# Neural-network predictions for possibly hypothetical materials (not calculations)

## MgZr12CdC6Te4 (R-3m)
ML-r2SCAN results
formation enthalpy: -0.9 eV/atom

## triclinic C24H28B2N4Ni (P-1)
ML-HSE06 results
predicted electronic band gap: 3.5 eV

## Rb2ReCl4F2 (C2/m)
ML-r2SCAN+rVV10 results
bulk modulus K: 19 GPa

## tetragonal lanthanum rhodium gold arsenide (La2Rh3AuAs4) (P-4m2), neutral As vacancy defect, As-rich conditions
ML-r2SCAN results
E_f: 1.6 eV

## Fm-3m Na2S(110) on P63mc CdS(10-10)
ML-r2SCAN+rVV10 with HSE06 band edges results
band offset VBM(Na2S) − VBM(CdS): -0.2 eV

## amorphous Sb83Mg17 oxide
an ML model of a learned potential results
mass density: 4.3 g/cm^3

## cubic scandium carbide (Sc4C3) (I-43d), Pt substitutional on C
ML-DD-RSH-CAM results
remark: further charges may be stable
(+1/0) thermodynamic transition level above the valence band edge: 0.4 eV

## tetragonal intermetallic La2Mg3AgGa4 (P-4m2)
ML-r2SCAN results
unscreened plasma frequency: 4.1 eV

## hexagonal magnesium cobalt aluminum germanide (Mg3CoAl3Ge2) (P-62m)
ML-r2SCAN results
unscreened plasma frequency: 4.3 eV

## Au2Bi/InP(001) metal-semiconductor junction
ML-r2SCAN with HSE06 band edges results
remark: this method failed a lab check
Φ_Bn: 0.5 eV

## Cu(001) coating on YF3(111)
ML-r2SCAN+rVV10 with HSE06 band edges results
Φ_Bn: 4.0 eV

## monoclinic Co3Li3SrBa2F18 (P21/c)
ML-r2SCAN+U and HSE06 results
low-frequency dielectric constant: 9